Rough figures, taken from calculations and perturbed at random.

What does approximate DFT-HSE06 give for the metastable transition level ε(-/0) measured from the VBM of the N-Si pair (N_O–Si_Hf) in monoclinic hafnium oxide? 1.57 eV.
Method: approximate r²SCAN with HSE06 band edges; property: Φ_Bn; structure: TiNi2Ga on Ga2AsSb(001) (remark: this method failed its lab check); value: about 0.0 eV.
System: trigonal MgO2H2(0001) on tetragonal Bi2OS2(001); functional: approximate r²SCAN+rVV10; ideal work of separation: 0.79 J/m2.
When Zn migration by the vacancy mechanism in Ni (Fm-3m, fcc, on Ni's site, paired with a vacancy of Ni) is treated with approximate DFT-r2SCAN, the activation energy for diffusion is about 3.34 eV.
The predicted VBO (KNbO3 − KTa0.25Nb0.75O3) for the KNbO3–KTa0.25Nb0.75O3 heterointerface on a (001) KNbO3 substrate, using approximate dielectric-dependent hybrid + SOC, is 0.1 eV.
What does approximate DFT-r2SCAN give for the E_seg (from bulk Si) of B in place of Ge or Si at the interface of Si0.75Ge0.25 on Si(001) (1.69×10¹⁴ per cm²) (remark: the alloy is an ordered stand-in)? about -0.06 eV.
The value we adopt for the approximate HSE06 + SOC segregation energy E_seg from the bulk of substitutional As on Si site 4 of plane 3, with 4 Si nearest neighbors, in sample 15 of an amorphous Ti0.50Si0.50 contact to Si is about -0.8 eV.
The approximate DFT-r2SCAN number for the migration barrier in all three dimensions of diffusion of interstitial Au in bixbyite scandium oxide (singly negative) (remark: In r2SCAN a form with the displaced host atom further from the guest, or the host further rearranged, lies up to 0.8 eV below the lowest compact form) is 1.35 eV.
